Estimates for ideal, clean interfaces

the Ag(110)/YGe3(001) interface was studied in ML-predicted r2SCAN+rVV10, where its work of separation W_sep equals 1.61 J/m2. Within ML-predicted r2SCAN+rVV10, the NbO(100)/AuSn(10-10) interface is found to have a work of separation W_sep of 2.66 J/m2. the NbAs(001)/TiAl(001) interface was studied in ML-predicted r2SCAN+rVV10, where its work of separation W_sep equals 4.21 J/m2. P-6m2 TaN(10-10) on Cmcm AgCuS(010) was studied in ML-predicted r2SCAN+rVV10 (remark: this method failed a lab check: work of separation), where its work of separation W_sep equals 0.53 J/m2. the Sc4C3(100)/monoclinic HfZrO4(001) [ferroelectric hafnia (100)] interface was studied in ML-predicted r2SCAN+rVV10, where its work of separation W_sep equals 1.99 J/m2. the BaAu2P4(001)/RbCaF3(100) interface was studied in ML-predicted r2SCAN+rVV10, where its work of separation W_sep equals 0.48 J/m2. Within ML-predicted r2SCAN+rVV10, the Hf3Si2(100)/ScTaO4(010) interface (remark: this method failed a lab check: work of separation) is found to have a work of separation W_sep of 1.98 J/m2. the BaZrN2(001)/AlSb(110) interface was studied in ML-predicted r2SCAN+rVV10, where its work of separation W_sep equals 0.59 J/m2. Within ML-predicted r2SCAN+rVV10, the RuS2(100)/SrS2(112) interface is found to have a work of separation W_sep of 1.02 J/m2. Within ML-predicted r2SCAN+rVV10, the LaCu2(10-10)/hexagonal Si3N4(10-10) interface (remark: this method failed a lab check: work of separation) is found to have a work of separation W_sep of 2.79 J/m2. the HfGeTe4(010)/cubic ZnS(100) interface was studied in ML-predicted r2SCAN+rVV10, where its work of separation W_sep equals 0.26 J/m2. Within ML-predicted r2SCAN+rVV10, Mo-terminated SrMoO3(001) covered by Fe(110) (remark: this method has passed no lab check, and failed one on pairs that react) is found to have a work of separation W_sep of 2.85 J/m2. Within ML-predicted r2SCAN+rVV10, the Al(111)/GaF3(10-14) interface (remark: this method failed a lab check: work of separation) is found to have a work of separation W_sep of 1.09 J/m2. the Hf2Si(211)/ZrH2(101) interface was studied in ML-predicted r2SCAN+rVV10, where its work of separation W_sep equals 2.71 J/m2. Pnnm CaBr2(110) on P212121 GeF2(011) was studied in ML-predicted r2SCAN+rVV10, where its work of separation W_sep equals 0.44 J/m2. R-3m RbLaSe2(10-14) on Fm-3m PbSe(110) was studied in ML-predicted r2SCAN+rVV10, where its work of separation W_sep equals 0.53 J/m2. Within ML-predicted r2SCAN+rVV10, the AuSn(10-10)/SrPd5(10-10) interface is found to have a work of separation W_sep of 3.23 J/m2. C2/m MgV2O6(001) on Aea2 Si2CN4(100) was studied in ML-predicted r2SCAN+rVV10, where its work of separation W_sep equals 1.03 J/m2. Within ML-predicted r2SCAN+rVV10, the Ni2In3(0001)/MgPd(100) interface is found to have a work of separation W_sep of 2.83 J/m2. Within ML-predicted r2SCAN+rVV10, the CuAl2(101)/TaSb2(20-1) interface is found to have a work of separation W_sep of 1.57 J/m2. Within ML-predicted r2SCAN+rVV10, the Mg3Sb2(10-11)/Cu2CdGeTe4(001) interface is found to have a work of separation W_sep of 0.6 J/m2. Pnma Co2Si(100) on P42/m La2Pd2O5(100) was studied in ML-predicted r2SCAN+rVV10 (remark: this method failed a lab check: work of separation), where its work of separation W_sep equals 2 J/m2. the Au(111)/HgIn(01-12) interface was studied in ML-predicted r2SCAN+rVV10, where its work of separation W_sep equals 1.64 J/m2. the LaRhO3(100)/LaFeO3(100) interface was studied in ML-predicted r2SCAN+rVV10, where its work of separation W_sep equals 3.33 J/m2.